Machine-learning estimates, not calculations

Formula & Method & Remark & Reversible work per unit area to separate the interface into two free surfaces [J/m^2] \\
\hline
CuZn(110) on Ta-ended Ta2AlC(0001) (211 MAX structure) & surrogate r²SCAN+rVV10 & this method has passed no lab check, and failed one on pairs that react & 4 \\